Approximate values from a learned model for possibly hypothetical materials (not first-principles results)

ZrCuSiP [P4/nmm] / ML-PBEsol / Young's modulus: 232 GPa
BeO5SiZr [P1, No. 1] / ML-r²SCAN / birefringence δ: 0.063
Ni6GeTe2 [I4mm] / ML-r²SCAN / spin-wave bandwidth: 149 meV
K5Mg2Po4Rb3Sn2Zr [P-3m1, No. 164] / ML-r²SCAN / r2SCAN band gap before spin-orbit correction: 0.64 eV